Machine-learning estimates, not calculations

At the ML-r2SCAN+rVV10 level, Pd(001) on V2C(111) (remark: this method has passed no lab check, and failed one on pairs that react) shows a work of interfacial separation per unit area of 4.2 J/m^2.

According to ML-r2SCAN+rVV10, a TiGa3(112) [I4/mmm]/YH2(111) [Fm-3m] junction has an interface separation energy of 1.8 J/m^2.